Predictions of a model fitted to DFT for possibly hypothetical materials (not first-principles results):

* P-4m2 InGaSb2(100) [zincblende (110)] on I4/mmm SnF4(001): ML-r2SCAN+rVV10 with HSE06 band edges valence band discontinuity ΔE_v (positive if higher in InGaSb₂) 5.6 eV
* I-42m Cu₂HgGeS₄(001) on a P-3m1 Ge₂Sb₂Te₅(0001) substrate: ML-r2SCAN+rVV10 with HSE06 band edges valence band discontinuity ΔE_v (positive if higher in Cu₂HgGeS₄) -0.4 eV